According to ML-r2SCAN with HSE06 band edges, ScB12 on ZnO(0001) (remark: this method failed a lab check) has an n-type Schottky barrier of -0.83 eV. According to ML-r2SCAN with HSE06 band edges, AuPb2 on O-terminated diamond(111) (remark: this method failed a lab check) has an n-type Schottky barrier of 3.90 eV. At the ML-r2SCAN with HSE06 band edges level, the rhodium ditelluride/silicon(111) interface, with segregated Ge (remark: this method failed a lab check) shows an n-type Schottky barrier of 0.51 eV. According to ML-r2SCAN with HSE06 band edges, the trimolybdenum phosphide/3C-SiC(100) interface (remark: this method failed a lab check) has an n-type Schottky barrier of 0.50 eV. At the ML-r2SCAN with HSE06 band edges level, the ZrIr$_{2}$/4H-SiC(000$\bar{1}$) interface (remark: this method failed a lab check) shows an n-type Schottky barrier of 1.17 eV. At the ML-r2SCAN with HSE06 band edges level, the NbAu$_{2}$/InGaP$_{2}$(110) interface (remark: this method failed a lab check) shows an n-type Schottky barrier of 0.89 eV. According to ML-r2SCAN with HSE06 band edges, the Er$_{5}$Si$_{3}$/aluminum nitride (000$\bar{1}$) interface (remark: this method failed a lab check; 4f levels left out) has an n-type Schottky barrier of 2.43 eV. According to ML-r2SCAN with HSE06 band edges, the dicobalt silicide/germanium(111) interface (remark: this method failed a lab check) has an n-type Schottky barrier of 0.59 eV. According to ML-r2SCAN with HSE06 band edges, the titanium carbide/diamond(100) interface (remark: this method failed a lab check) has an n-type Schottky barrier of 3.87 eV. According to ML-r2SCAN with HSE06 band edges, the Pt$_{5}$Ga$_{3}$/β-Ga$_{2}$O$_{3}$(001) interface (remark: this method failed a lab check) has an n-type Schottky barrier of 1.02 eV. At the ML-r2SCAN with HSE06 band edges level, the YPd$_{3}$/4H-SiC(000$\bar{1}$) interface (remark: this method failed a lab check) shows an n-type Schottky barrier of 1.48 eV. At the ML-r2SCAN with HSE06 band edges level, the calcium/AlGaN$_{2}$(10$\bar{1}$0) interface (remark: this method failed a lab check) shows an n-type Schottky barrier of 1.99 eV. At the ML-r2SCAN with HSE06 band edges level, the V$_{3}$Ir/3C-SiC(110) interface (remark: this method failed a lab check) shows an n-type Schottky barrier of 0.46 eV. According to ML-r2SCAN with HSE06 band edges, the YPd$_{3}$/silicon(100) interface (remark: this method failed a lab check) has an n-type Schottky barrier of 0.50 eV. According to ML-r2SCAN with HSE06 band edges, the Nb$_{2}$Se/silicon(100) interface (remark: this method failed a lab check) has an n-type Schottky barrier of 0.42 eV. According to ML-r2SCAN with HSE06 band edges, the tungsten diboride/c-BN(110) interface (remark: this method failed a lab check) has an n-type Schottky barrier of 2.92 eV. According to ML-r2SCAN with HSE06 band edges, the LaPt$_{2}$/O-terminated diamond(100) interface (remark: this method failed a lab check) has an n-type Schottky barrier of 4.08 eV. At the ML-r2SCAN with HSE06 band edges level, WB2 on F-terminated diamond(110) (remark: this method failed a lab check) shows an n-type Schottky barrier of 1.12 eV. According to ML-r2SCAN with HSE06 band edges, the RhPb/zinc sulfide (110) interface (remark: this method failed a lab check) has an n-type Schottky barrier of 1.66 eV. At the ML-r2SCAN with HSE06 band edges level, the niobium nitride/silicon(111) interface (remark: this method failed a lab check) shows an n-type Schottky barrier of 0.52 eV. According to ML-r2SCAN with HSE06 band edges, the ZrRu/zinc oxide (0001) interface (remark: this method failed a lab check) has an n-type Schottky barrier of -0.67 eV. According to ML-r2SCAN with HSE06 band edges, the ditantalum boride/diamond(111) interface (remark: this method failed a lab check) has an n-type Schottky barrier of 4.15 eV. At the ML-r2SCAN with HSE06 band edges level, the ruthenium diboride/SiGe(100) interface (remark: this method failed a lab check) shows an n-type Schottky barrier of 0.71 eV. According to ML-r2SCAN with HSE06 band edges, the strontium monogermanide/gallium nitride (000$\bar{1}$) interface (remark: this method failed a lab check) has an n-type Schottky barrier of 1.52 eV.